Estimates from a network trained on simulations for known or invented materials (not first-principles results):

Mo3CrC3 (space group Pmm2); ML-r2SCAN, quasi-harmonic to first order; r2SCAN-calculated average linear thermal expansivity at T = 300 K: 5.5 ppm/°C
LaCo$_3$B$_2$Rh$_3$C$_2$ (space group No. 47); ML-r2SCAN, quasi-harmonic to first order; r2SCAN-calculated average linear thermal expansivity at T = 300 K: 8.2 ppm/°C
Zn$_5$Cu$_2$PtAu$_2$ (space group No. 139); ML-r2SCAN, quasi-harmonic to first order; r2SCAN-calculated average linear thermal expansivity at T = 300 K: 17.9 ppm/°C
Ag$_2$CdSiTe$_4$ (space group No. 82); ML-r2SCAN+rVV10, quasi-harmonic to first order; r2SCAN-calculated average linear thermal expansivity at T = 300 K: 6.4 ppm/°C
Ni$_2$GeSi (space group No. 26); ML-r2SCAN, quasi-harmonic to first order; r2SCAN-calculated average linear thermal expansivity at T = 300 K: 11.1 ppm/°C
ReB$_2$Pd$_2$W (space group No. 42); ML-r2SCAN, quasi-harmonic to first order; r2SCAN-calculated average linear thermal expansivity at T = 300 K: 6.7 ppm/°C
TiNb$_5$C$_5$ (space group No. 8); ML-r2SCAN, quasi-harmonic to first order; r2SCAN-calculated average linear thermal expansivity at T = 300 K: 5.2 ppm/°C
KTa$_8$C$_4$Se$_8$ (space group No. 164); ML-r2SCAN, quasi-harmonic to first order; r2SCAN-calculated average linear thermal expansivity at T = 300 K: 11.2 ppm/°C
InGa$_2$Sb$_3$ (space group No. 29); ML-r²SCAN; direction-averaged coefficient of linear thermal expansion (CLTE) at 300 K: 7.1 ppm/°C
Sc$_{10}$RuAl$_3$ (space group No. 194); ML-r2SCAN, quasi-harmonic to first order; r2SCAN-calculated average linear thermal expansivity at T = 300 K: 10.5 ppm/°C
UO2I (space group Cmcm); ML-r²SCAN; direction-averaged coefficient of linear thermal expansion (CLTE) at 300 K: 13.4 ppm/°C
Sr$_3$Zn$_2$CuSiP$_5$ (space group No. 6); ML-r2SCAN+rVV10, quasi-harmonic to first order; r2SCAN-calculated average linear thermal expansivity at T = 300 K: 12.8 ppm/°C
Tb$_8$CP$_6$ (space group No. 225); ML-r2SCAN, quasi-harmonic to first order; r2SCAN-calculated average linear thermal expansivity at T = 300 K: 8.5 ppm/°C
NdNiP$_2$ (space group No. 154); ML-r²SCAN; direction-averaged coefficient of linear thermal expansion (CLTE) at 300 K: 10.1 ppm/°C
InGa$_7$As$_8$ (space group No. 216); ML-r²SCAN; direction-averaged coefficient of linear thermal expansion (CLTE) at 300 K: 6.6 ppm/°C
In$_2$Ge (space group No. 11); ML-r²SCAN; direction-averaged coefficient of linear thermal expansion (CLTE) at 300 K: 17.2 ppm/°C